A fitted model's guesses for possibly hypothetical materials (not simulated directly):

Calculations on Rb₂Pt(OH)₆ [R3̄] with ML-DFT-r2SCAN yield a bulk modulus B of 34.5 GPa.

With ML-r²SCAN+rVV10, we obtain for Al₅N₃S₃ [P4/nmm] a bulk modulus B of 95 GPa.